Properties predicted by machine learning for known or invented materials (not calculations)

According to ML-r2SCAN with HSE06's shift, amorphous Hf38Al32Ge30 oxide (remark: a learned potential made the glass; this method failed a lab check) has an estimated Tauc band gap of 5.2 eV. At the ML-r2SCAN with HSE06's shift level, amorphous TaGeAsSb (atomic ratio Ta:Ge:As:Sb = 11:34:33:22) (remark: a learned potential made the glass; this method failed a lab check) shows an estimated Tauc band gap of 0.7 eV. According to ML-r2SCAN with HSE06's shift, amorphous Hf40Ni28Si18Al14 oxide (remark: a learned potential made the glass; this method failed a lab check) has an estimated Tauc band gap of 5.1 eV. According to ML-r2SCAN with HSE06's shift, amorphous Hf15.7Si12.7Al9O46.9N15.6 (remark: a learned potential made the glass; this method failed a lab check) has an estimated Tauc band gap of 4.4 eV. At the ML-r2SCAN with HSE06's shift level, amorphous Bi23.9Si13.4O62.7 (remark: a learned potential made the glass; this method failed a lab check) shows an estimated Tauc band gap of 3.8 eV. According to ML-r2SCAN with HSE06's shift, amorphous Si45Ni41P14 oxide (remark: a learned potential made the glass; this method failed a lab check) has an estimated Tauc band gap of 5.2 eV. At the ML-r2SCAN with HSE06's shift level, amorphous Mg16.7Si13.4Al10.6O59.3 (remark: a learned potential made the glass; this method failed a lab check) shows an estimated Tauc band gap of 5.6 eV. According to ML-r2SCAN with HSE06's shift, amorphous Zr25.2Y9.8O65 (remark: a learned potential made the glass; this method failed a lab check) has an estimated Tauc band gap of 5.2 eV. According to ML-r2SCAN with HSE06's shift, amorphous GaSbSe (atomic ratio Ga:Sb:Se = 35:12:53) (remark: a learned potential made the glass; this method failed a lab check) has an estimated Tauc band gap of 1.4 eV. At the ML-r2SCAN with HSE06's shift level, amorphous Hf67Y25Si8 oxide (remark: a learned potential made the glass; this method failed a lab check) shows an estimated Tauc band gap of 5.6 eV. At the ML-r2SCAN with HSE06's shift level, amorphous GeSbSe (atomic ratio Ge:Sb:Se = 18:27:55) (remark: a learned potential made the glass; this method failed a lab check) shows an estimated Tauc band gap of 1.1 eV. According to ML-r2SCAN with HSE06's shift, amorphous GeAsSbSe (atomic ratio Ge:As:Sb:Se = 27:27:13:33) (remark: a learned potential made the glass; this method failed a lab check) has an estimated Tauc band gap of 0.7 eV. At the ML-r2SCAN with HSE06's shift level, amorphous B29Al16.3O27.9N26.8 (remark: a learned potential made the glass; this method failed a lab check) shows an estimated Tauc band gap of 4.9 eV. According to ML-r2SCAN with HSE06's shift, amorphous Si21.8Ge10.1La10.1O16.2N41.8 (remark: a learned potential made the glass; this method failed a lab check) has an estimated Tauc band gap of 3.9 eV. At the ML-r2SCAN with HSE06's shift level, amorphous SnHfSeS (atomic ratio Sn:Hf:Se:S = 23:22:28:27) (remark: a learned potential made the glass; this method failed a lab check) shows an estimated Tauc band gap of 1.6 eV. According to ML-r2SCAN with HSE06's shift, amorphous Sb26Ge6Se68 (remark: a learned potential made the glass; this method failed a lab check) has an estimated Tauc band gap of 1.4 eV. At the ML-r2SCAN with HSE06's shift level, amorphous Hf41La29Al24Si6 oxide (remark: a learned potential made the glass; this method failed a lab check) shows an estimated Tauc band gap of 5.7 eV. At the ML-r2SCAN with HSE06's shift level, amorphous Ta16.2Hf14.4O69.4 (remark: a learned potential made the glass; this method failed a lab check) shows an estimated Tauc band gap of 4.8 eV. At the ML-r2SCAN with HSE06's shift level, amorphous Fe62Te27Hf11 oxide (remark: a learned potential made the glass; this method failed a lab check) shows an estimated Tauc band gap of 3.7 eV. At the ML-r2SCAN with HSE06's shift level, amorphous B23.5Si20.8O13.4N42.3 (remark: a learned potential made the glass; this method failed a lab check) shows an estimated Tauc band gap of 4.4 eV. At the ML-r2SCAN with HSE06's shift level, amorphous Si18In12Zr5.3O64.7 (remark: a learned potential made the glass; this method failed a lab check) shows an estimated Tauc band gap of 4.5 eV. At the ML-r2SCAN with HSE06's shift level, amorphous GeSeS (atomic ratio Ge:Se:S = 11:34:55) (remark: a learned potential made the glass; this method failed a lab check) shows an estimated Tauc band gap of 2.0 eV. At the ML-r2SCAN with HSE06's shift level, amorphous Ni56Ti44 oxide (remark: a learned potential made the glass; this method failed a lab check) shows an estimated Tauc band gap of 3.9 eV. At the ML-r2SCAN with HSE06's shift level, amorphous Zr12.8Al11.1Ta9.7O66.4 (remark: a learned potential made the glass; this method failed a lab check) shows an estimated Tauc band gap of 5.0 eV.